Estimated by a model fitted to DFT

{"compound": "germanium", "system": "complex of a substitutional Cl impurity and a Cl interstitial defect", "method": "surrogate HSE", "binding energy (positive if they attract) (Cl_Ge(0) + Cl_i(+1) → Cl_Ge–Cl_i(+1)) [eV]": 1.73}
{"compound": "bromellite (beryllia)", "system": "complex of Be-site Cu and O-site S", "method": "estimated HSE", "binding energy (positive if they attract) (Cu_Be(-1) + S_O(-2) → Cu_Be–S_O(-3)) [eV]": 0.64}
{"compound": "α-aluminum oxide", "space_group": "R-3c, no. 167", "system": "complex of O-site Te and a vacant O site", "method": "ML-predicted HSE", "binding energy (positive if they attract) (Te_O(+2) + v_O(+2) → Te_O–v_O(+4)) [eV]": 0.21}
{"compound": "rutile (titania)", "system": "complex of O-site Cl and O-site F", "method": "ML-estimated HSE", "binding energy (positive if they attract) (Fermi level at mid-gap) [eV]": 0.05}
{"compound": "sinoite (disilicon dinitride oxide)", "system": "complex of O-site F and Si-site Sc", "method": "ML-predicted HSE", "binding energy (positive if they attract) (F_O(+1) + Sc_Si(0) → F_O–Sc_Si(+1)) [eV]": 1.16}
{"compound": "wurtzite GaN", "space_group": "P63mc", "system": "Sn on Ga's site next to interstitial Li", "method": "surrogate HSE", "binding energy (positive if they attract) (Sn_Ga(+1) + Li_i(+1) + 2 e⁻ → Sn_Ga–Li_i(0)) [eV]": -0.13}
{"compound": "tetragonal stannous oxide", "system": "complex of Sn-site Cu and a H interstitial defect", "method": "ML-HSE", "binding energy (positive if they attract) (Cu_Sn(-1) + H_i(+1) → Cu_Sn–H_i(0)) [eV]": 0.74}
{"compound": "gallium(III) arsenide", "system": "complex of Ga-site La and Ga-site Mo", "method": "ML-HSE", "binding energy (positive if they attract) (Fermi level at the valence band's top) [eV]": 0.08}
{"compound": "zinc(II) oxide", "system": "complex of a H interstitial defect and interstitial O", "method": "ML-estimated HSE", "binding energy (positive if they attract) (H_i(+1) + O_i(0) → H_i–O_i(+1)) [eV]": 0.31}
{"compound": "HZO", "space_group": "Pc, no. 7", "system": "complex of Zr-site Be and a vacant Hf site, long-range-ordered alloy", "method": "estimated HSE", "binding energy (positive if they attract) (Be_Zr(-2) + v_Hf(-2) → Be_Zr–v_Hf(-4)) [eV]": 0.43}
{"compound": "bixbyite indium(III) oxide", "system": "complex of In-site Hf and In-site Sn", "method": "estimated HSE", "binding energy (positive if they attract) (Hf_In(+1) + Sn_In(+1) → Hf_In–Sn_In(+2)) [eV]": -0.34}
{"compound": "monoclinic ZrO2", "space_group": "P21/c", "system": "P on O's site next to Si on Zr's site", "method": "estimated HSE", "binding energy (positive if they attract) (P_O(-1) + Si_Zr(0) → P_O–Si_Zr(-1)) [eV]": 1.51}